At the ML-DFT-r2SCAN level, La6EuGa4Co7 (#123) shows a reflectivity for light of wavelength 650 nm of 55 %. According to ML-r²SCAN+rVV10, TiCu3P2 (R-3m) has a reflectivity for light of wavelength 650 nm of 50 %. According to ML-DFT-r2SCAN, Ti5Cd6In3Se3 (#160) has a reflectivity for light of wavelength 650 nm of 55 %. According to ML-DFT-r2SCAN, BaRhZn4 (#51) has a reflectivity for light of wavelength 650 nm of 63 %. According to ML-DFT-r2SCAN, Mg2Rh3Sb (#65) has a reflectivity for light of wavelength 650 nm of 51 %. At the ML-DFT-r2SCAN level, SrCaGaIr (#38) shows a reflectivity for light of wavelength 650 nm of 50 %. At the ML-DFT-r2SCAN level, La2SnSi (#38) shows a reflectivity for light of wavelength 650 nm of 45 %. According to ML-r²SCAN+rVV10, Ba4RhS2 (#63) has a reflectivity for light of wavelength 650 nm of 31 %. According to ML-DFT-r2SCAN, Co2RuAlN (P4/mmm) has a reflectivity for light of wavelength 650 nm of 56 %. According to ML-r²SCAN+rVV10, In7Pb3 (#65) has a reflectivity for light of wavelength 650 nm of 83 %. According to ML-r²SCAN+rVV10, Sc5Y3As8 (#166) has a reflectivity for light of wavelength 650 nm of 41 %. According to ML-DFT-r2SCAN, AgCa2Si3 (#10) has a reflectivity for light of wavelength 650 nm of 39 %. At the ML-DFT-r2SCAN level, Hf4Mn (#87) shows a reflectivity for light of wavelength 650 nm of 50 %. According to ML-DFT-r2SCAN, Cu6GaSi (P-6m2) has a reflectivity for light of wavelength 650 nm of 69 %. At the ML-DFT-r2SCAN level, YNi4Co (Cmmm) shows a reflectivity for light of wavelength 650 nm of 64 %. At the ML-DFT-r2SCAN level, Ca2CuAg (#38) shows a reflectivity for light of wavelength 650 nm of 68 %.